Surrogate-model predictions

Calculations on P63/mmc Ta2GaC(0001) on Pm-3m TmMg(100) with ML-r2SCAN+rVV10 yield a work of separation of 3.4 J/m2. Calculations on rhodium(111) on a tantalum disilicide (11−21) substrate with ML-r2SCAN+rVV10 (remark: this method has passed no lab check, and failed one on pairs that react) yield a work of separation of 5.3 J/m2. With ML-r2SCAN+rVV10, we obtain for ruthenium(10-11) [P6_3/mmc] grown on copper gallium diselenide (103) [I-42d] (remark: this method failed a lab check: work of separation) a work of separation of 3.1 J/m2. Calculations on LaPb3(111) [Pm-3m] grown on hafnium oxide (111) [Fm-3m] with ML-r2SCAN+rVV10 (remark: this method failed a lab check: work of separation) yield a work of separation of 0.8 J/m2. With ML-r2SCAN+rVV10, we obtain for beryllium(0001) [P6_3/mmc] grown on hafnium disulfide (0001) [P-3m1] (remark: this method failed a lab check: work of separation) a work of separation of 0.4 J/m2. With ML-r2SCAN+rVV10, we obtain for P4/mmm FePt(001) on Fm-3m CoSi2(110) a work of separation of 4.3 J/m2. Calculations on PtCoO2(0001) [R-3m] grown on Pd3Sn(111) [Pm-3m] with ML-r2SCAN+rVV10 yield a work of separation of 4.7 J/m2. With ML-r2SCAN+rVV10, we obtain for Cu6Sn5(100) [C2/c] grown on scandium(III) telluride (001) [Fddd] (remark: this method failed a lab check: work of separation) a work of separation of 0.9 J/m2. Calculations on lead titanate (110) [Pm-3m] grown on Bi2GeTe4(0001) [R-3m] with ML-r2SCAN+rVV10 yield a work of separation of 0.2 J/m2. With ML-r2SCAN+rVV10, we obtain for SrHg(110) [Pm-3m] grown on NdHg(110) [Pm-3m] a work of separation of 1.7 J/m2. Calculations on tungsten disilicide (110) [I4/mmm] grown on boron phosphide (110) [F-43m] with ML-r2SCAN+rVV10 (remark: this method failed a lab check: work of separation) yield a work of separation of 2.4 J/m2. Calculations on sodium pentasulfide (001) [Pnma] grown on copper tantalum sulfide (100) [P-43m] with ML-r2SCAN+rVV10 yield a work of separation of 0.6 J/m2. Calculations on P4/nmm LaOCl(001) on P43212 Cu2S(101) with ML-r2SCAN+rVV10 yield a work of separation of 0.3 J/m2. With ML-r2SCAN+rVV10, we obtain for barium(110) on a tungsten disilicide (101) substrate (remark: this method has passed no lab check, and failed one on pairs that react) a work of separation of 2.1 J/m2. With ML-r2SCAN+rVV10, we obtain for Pm-3m Po(100) on P-3m1 PtSe2(0001) a work of separation of 0.5 J/m2. With ML-r2SCAN+rVV10, we obtain for Fm-3m HfN(100) on I4/mmm ZrH2(101) a work of separation of 1.7 J/m2.